{"formula": "Cr3AlNa4O8", "sg": "R-3m, #166", "xc": "ML-r2SCAN+U", "E_f [eV/atom]": -2.4}
{"formula": "WIn6O12", "sg": "P-1, #2", "xc": "ML-HSE", "E_f [eV/atom]": -1.7}
{"formula": "Ni2Ca3F6", "sg": "I4/mmm, #139", "xc": "ML-r2SCAN+U", "E_f [eV/atom]": -3.1}
{"formula": "CoSrLi2O4", "sg": "I-42m, #121", "xc": "ML-r2SCAN+U+rVV10", "E_f [eV/atom]": -2.0}